Machine-learning estimates, not calculations

ML-DFT-HSE06 run on 3C-SiC (space group F-43m), In on C's site next to interstitial C finished: binding energy (positive if bound) for neutral defects = 1.7 eV
estimated DFT-HSE06 run on orthorhombic HfO2 (space group Pca21, #29), In–Ni defect pair (In_{Hf}–Ni_{i}) (remark: shallow levels aren't counted) finished: (+/0) thermodynamic transition level above the valence band edge = 2.58 eV
ML-estimated DFT-HSE06 run on wurtzite GaN (space group P63mc), Sr on Ga's site next to interstitial Li (remark: shallow levels aren't counted) finished: (+/0) thermodynamic transition level below the conduction band edge = 2.87 eV
surrogate DFT-HSE06 run on zinc-blende SiGe (space group F-43m), B on Ge's site next to P on Ge's site, an ordered alloy finished: binding energy (positive if bound) for n-type limit, EF = Ec = 0.2 eV
ML-estimated DFT-HSE06 run on monoclinic HfO4Zr (space group Pc, #7), Ta–vacancy defect pair (Ta_{Zr}–V_{Zr}), alloy with ordered site occupancy finished: binding energy (positive if bound) for EF = Ev + Eg/2 = 0.84 eV
ML-estimated DFT-HSE06 run on zinc-blende InP, Ag–K defect pair (Ag_{In}–K_{i}) finished: binding energy (positive if bound) for EF = Ev + Eg/2 = 0.88 eV
ML-DFT-HSE06 run on monoclinic O2Zr, P–Cr defect pair (P_{Zr}–Cr_{i}) finished: binding energy (positive if bound) for P_{Zr} (q = -3) + Cr_{i} (q = 0) -> (P_{Zr}-Cr_{i}) (q = -3) = 2.04 eV
ML-predicted DFT-HSE06 run on sapphire (Al2O3), Si–K defect pair (Si_{Al}–K_{i}) (remark: shallow levels aren't counted) finished: (0/2-) thermodynamic transition level above the valence band edge = 7.27 eV
estimated DFT-HSE06 run on anatase O2Ti (space group I41/amd, #141), Be–C defect pair (Be_{Ti}–C_{Ti}) finished: binding energy (positive if bound) for Fermi level at the host's own trapped hole's level = 0.92 eV
surrogate DFT-HSE06 run on Si-I, Pd–Te defect pair (Pd_{Si}–Te_{Si}) finished: binding energy (positive if bound) for Pd_{Si} (q = 0) + Te_{Si} (q = +1) -> (Pd_{Si}-Te_{Si}) (q = +1) = 1.34 eV
ML-estimated DFT-HSE06 run on hexagonal AlN (space group P63mc, #186), As_{i} diffusion, wurtzite, q = +1 finished: migration barrier = 1.25 eV
ML-predicted DFT-HSE06 run on hexagonal La2O3 (space group P-3m1), vacancy of La next to interstitial Cu finished: binding energy (positive if bound) for n-type limit, EF = Ec = 0.43 eV